README: all listed values are machine-learned estimates of what the stated method would give and should not be cited as calculations or measurements. Some random noise has been added.

Using surrogate HSE06, we find that the binding energy (drop in energy from two distant neutral defects to one neutral pair) for a substitutional Cr atom adjacent to the P-on-Ge substitution in Ge (Fd-3m) is 1.6 eV.
The pair dissociation energy (energy needed to split the neutral pair into isolated neutral defects) for the nearest-neighbour configuration of substitutional vanadium on the Si site and substitutional Hf on the Si site in SiGe, ordered as zinc blende (the real alloy is random), according to surrogate HSE06, is 0.73 eV.
The surrogate HSE06 sequential binding energy (energy with which the preformed neutral cluster holds one further neutral interstitial) for the complex formed when Fe at an interstitial site joins the dopant-decorated vacancy B4V in Si is about 2.0 eV.
In the surrogate HSE06 description of Ge with an extra O atom between lattice sites sitting right next to Co at a site normally held by Ge, the neutral binding energy (referenced to the two isolated neutral defects, positive if pairing is favoured) is 0.29 eV.
Modelling a defect pair in Ge with one S atom in an interstitial position next to one Ni atom in an interstitial position with surrogate HSE06, one finds that the binding energy (cost of moving the two defects far apart, all species neutral) is 1.2 eV.
In this work, the total binding energy (energy released on assembling the neutral cluster from isolated neutral defects) for a vacancy whose nearest neighbours include two Al and one Sn in Si (Fd-3m) at the surrogate HSE06 level is 3.46 eV.
The pair stabilization energy (energy saved by combining two neutral defects into a neutral complex) for Na at a site normally held by Ge and W at an interstitial site on neighbouring sites in SiGe, ordered as zinc blende (the real alloy is random), according to surrogate HSE06, is about 2.2 eV.
